Machine-learning estimates, not calculations

Crystal & Functional & Remark & Work of separation [J/m²] \\
\hline
Mo5Si3(101) deposited on As2Te3(100) & ML-estimated r2SCAN+rVV10 & this method failed a lab check: work of separation & 2.3 \\
HfSe3(001) deposited on CuAlS2(110) & ML-estimated r2SCAN+rVV10 & - & 0.39 \\
Ni3S2(01-12) deposited on Ba3SnO(100) & ML-estimated r2SCAN+rVV10 & - & 2.07 \\
YbIn(111) deposited on fcc Co(111) & ML-estimated r2SCAN+rVV10 & - & 2.76 \\
BaSnO3(100) deposited on SrO(100) & ML-estimated r2SCAN+rVV10 & - & 1.23 \\
IrSi(010) deposited on ZrB2(10-11) & ML-estimated r2SCAN+rVV10 & - & 3.5 \\
Cmc21 Si2N2O(010) on Pnma TlAgTe(001) & ML-estimated r2SCAN+rVV10 & - & 1.05 \\
Y(0001) on GaN(11−20) (wurtzite structure) & ML-estimated r2SCAN+rVV10 & this method failed its lab check & 2.86 \\
Ag(100) deposited on AlB2(0001) & ML-estimated r2SCAN+rVV10 & - & 2.28 \\
Pt3Si(10-1) deposited on Al(110) & ML-estimated r2SCAN+rVV10 & - & 3.61 \\
I4/mcm Pt3Ge(211) on Pm-3m Fe4N(111) & ML-estimated r2SCAN+rVV10 & - & 4.28 \\
Pnma SrNbO3(010) on F-43m TiCoSb(100) & ML-estimated r2SCAN+rVV10 & this method failed a lab check: work of separation & 2.21 \\
Fm-3m Pd(110) on Pm-3m TiTc(111) & ML-estimated r2SCAN+rVV10 & - & 5.39 \\
SrTe(100) deposited on BaS3(001) & ML-estimated r2SCAN+rVV10 & - & 0.43 \\
YPt3(100) deposited on CoSn2(101) & ML-estimated r2SCAN+rVV10 & - & 3.18 \\
CrO2(101) deposited on AlInN2(110) [wurtzite (10-10)] & ML-estimated r2SCAN+rVV10 & this method failed a lab check: work of separation & 1.79 \\
Fm-3m GeTe(111) on P-3m1 CaZn2As2(0001) & ML-estimated r2SCAN+rVV10 & - & 0.61 \\
Cd(0001) on Ru-ended RuSi(111) (caesium chloride structure) & ML-estimated r2SCAN+rVV10 & this method has passed no lab check, and failed one on pairs that react & 2.23 \\
TiAl3(101) deposited on Pd2Si(10-10) & ML-estimated r2SCAN+rVV10 & - & 3.61 \\
Mo3Te4(10-11) deposited on SiO2(001) (I-42d) & ML-estimated r2SCAN+rVV10 & this method failed a lab check: work of separation & 0.83 \\
Zr5Ge3(10-10) deposited on LaCu2(10-11) & ML-estimated r2SCAN+rVV10 & - & 2.67 \\
Cu3Au(111) bonded to rutile-structured MgF2(101) & ML-estimated r2SCAN+rVV10 & this method failed a lab check: a work of adhesion's change between two substrates & 0.63 \\
ScTe(10-10) deposited on Th2N2Te(101) & ML-estimated r2SCAN+rVV10 & this method failed a lab check: work of separation & 0.7 \\
P63/mmc Zr(0001) on Pnma LaBO3(011) & ML-estimated r2SCAN+rVV10 & this method failed a lab check: work of separation & 1.49 \\